* P4mm PbTiO3(100) on I-42d CuGaS2(110): ML-r2SCAN+rVV10 with HSE06 band edges E_v(PbTiO3) - E_v(CuGaS2) -1.15 eV
* zinc-blende BeTe(100)/Sc2AsSb(001) (P-4m2) [zincblende (100)] heterojunction, fit 4: ML-r2SCAN+rVV10 with HSE06 band edges E_v(BeTe) - E_v(Sc2AsSb) -0.09 eV
* HfO2(010) (Pbca)/hexagonal LiO(0001) heterojunction: ML-r2SCAN+rVV10 with HSE06 band edges E_v(HfO2) - E_v(LiO) -2.13 eV
* cubic BaZrO3(100)/hexagonal BN(0001) heterojunction, fit 2: ML-r2SCAN+rVV10 with HSE06 band edges E_v(BaZrO3) - E_v(BN) 0.50 eV